# Predictions of a model fitted to DFT (not first-principles results)

| Crystal | Symmetry | Theory | States at Fermi level with spin-orbit coupling [per eV per atom] |
|---|---|---|---|
| Mg5ZrPd6 | Immm | ML-r2SCAN meta-GGA | 0.415 |
| orthorhombic AcPu$_{2}$Ba$_{3}$Te$_{6}$ | F222 | ML-r²SCAN+rVV10 | 0.577 |
| tetragonal Pt$_{2}$Sc$_{5}$Sb | I4/mcm | ML-r2SCAN meta-GGA | 0.73 |
| tetragonal CuSc$_{2}$Hf$_{3}$ | P4/mmm | ML-r2SCAN meta-GGA | 0.98 |
| Y5Pt2 | Ibam | ML-r2SCAN meta-GGA | 1.02 |
| YFe5Zn | P4/mmm | ML-r2SCAN meta-GGA | 0.621 |
| orthorhombic Mg$_{3}$Hf$_{4}$CaAs$_{8}$ | Cmmm | ML-r2SCAN meta-GGA | 0.114 |
| tetragonal ordered SrPt$_{2}$Sn$_{0.5}$Ge$_{1.5}$ | P-4m2 | ML-r2SCAN meta-GGA | 0.419 |